Estimates for ideal, clean interfaces

Task: estimate the ML-predicted r²SCAN+rVV10 result for Ba$_{3}$TiS$_{5}$ (001) [I4/mcm]/Ar (100) [Fm-3m].
Answer: interface separation energy 0.11 J/m^2

Q: What does ML-predicted r²SCAN+rVV10 give for Au(001) on BeO(10−10) (wurtzite structure) (remark: this method failed a lab check: a work of adhesion's change between two substrates)?
A: The work of interfacial separation per unit area is 0.62 J/m^2.

Q: What does ML-predicted r²SCAN+rVV10 give for the Ni(100)/BaNiO3(11-20) interface (remark: this method failed a lab check: work of separation)?
A: The interface separation energy is 2 J/m^2.

Task: estimate the ML-predicted r²SCAN+rVV10 result for CoSi (100) [P2$_{1}$3]/Y$_{5}$Ge$_{3}$ (10-10) [P6$_{3}$/mcm].
Answer: interface separation energy 2.87 J/m^2

Task: estimate the ML-predicted r²SCAN+rVV10 result for P42/mnm V8N(110) on Fm-3m VH2(110).
Answer: interface separation energy 4.46 J/m^2

Task: estimate the ML-predicted r²SCAN+rVV10 result for P-3m1 Sc2C(0001) on F-43m AlSb(111)B (remark: this method failed a lab check: work of separation).
Answer: interface separation energy 2.38 J/m^2

Task: estimate the ML-predicted r²SCAN+rVV10 result for FePt (101) [P4/mmm]/Tl (10-10) [P6$_{3}$/mmc].
Answer: interface separation energy 2.03 J/m^2

Task: estimate the ML-predicted r²SCAN+rVV10 result for ZrRu (110) [Pm-3m]/TaAs (101) [I4$_{1}$md].
Answer: interface separation energy 3.41 J/m^2

Task: estimate the ML-predicted r²SCAN+rVV10 result for Ta$_{2}$Si (211) [I4/mcm]/Si (111) [Fd-3m] (remark: this method failed a lab check: work of separation).
Answer: interface separation energy 3.25 J/m^2

Q: What does ML-predicted r²SCAN+rVV10 give for PdSi (101) [Pnma]/Nb (110) [Im-3m]?
A: The interface separation energy is 3.62 J/m^2.

Q: What does ML-predicted r²SCAN+rVV10 give for Ba$_{2}$SnO$_{4}$ (001) [I4/mmm]/AlInP$_{2}$ (001) [P-4m2] [zincblende (100)]?
A: The interface separation energy is 0.99 J/m^2.

Task: estimate the ML-predicted r²SCAN+rVV10 result for P63/mmc MoTe2(0001) on P3121 BiPO4(10-10).
Answer: interface separation energy 0.13 J/m^2

Q: What does ML-predicted r²SCAN+rVV10 give for La(001) on HfSi2(101) (C49 structure) (remark: this method has passed no lab check, and failed one on pairs that react)?
A: The work of interfacial separation per unit area is 2.51 J/m^2.

Task: estimate the ML-predicted r²SCAN+rVV10 result for the K2PtCl6(111)/ZnWO4(110) interface.
Answer: interface separation energy 0.49 J/m^2

Q: What does ML-predicted r²SCAN+rVV10 give for P-3m1 SiTe2(0001) on Pnma YF3(101) (remark: this method failed a lab check: work of separation)?
A: The interface separation energy is 0.24 J/m^2.

Task: estimate the ML-predicted r²SCAN+rVV10 result for Y$_{2}$C$_{3}$ (110) [I-43d]/Cu$_{2}$ZnSiTe$_{4}$ (110) [I-42m] (remark: this method failed a lab check: work of separation).
Answer: interface separation energy 1.96 J/m^2